We used a machine-learned model to estimate what the named method would give for every value below; these are not calculations or measurements. Some random noise has been added.

The entry for one arsenic atom in place of a host Ge atom at the interface between NbGe$_2$ and Ge(110) (remark: an idealized interface) records the ML-predicted r2SCAN meta-GGA bulk-to-interface transfer energy (dopant energy at the best interface site minus that in the semiconductor) as -1.1 eV.
For the interfacial dopant segregation energy of the sodium interstitial at the interface that Si(100) forms with a-Hf$_2$La$_2$O$_7$ (remark: an idealized interface; a learned potential made the glass), ML-predicted r2SCAN meta-GGA yields -3.00 eV.
According to ML-predicted r2SCAN meta-GGA, the interfacial segregation energy (energy at the preferred interface site, taking the semiconductor interior as zero) for interstitial nickel at the boundary between Si(100) and a film of NiSb (remark: an idealized interface) equals about -1.66 eV.
Within the ML-predicted r2SCAN meta-GGA approximation, the segregation energy (best interface site versus semiconductor bulk, negative values favour pile-up) for NbIr on Si(100) with an interstitial tungsten atom at the interface (remark: an idealized interface) takes the value about -2.1 eV.
For the indium-on-Si substitution at the Si(100) face beneath a layer of Mo$_3$Ge (remark: an idealized interface), the dopant segregation energy (positive if the dopant prefers the semiconductor interior to every interface site) at the ML-predicted r2SCAN meta-GGA level of theory is about -1.57 eV.
Using ML-predicted r2SCAN meta-GGA, we find that the interfacial dopant segregation energy for Ca on SiGe(110) with a single indium atom replacing Si at the interface (remark: an idealized interface) is -0.5 eV.
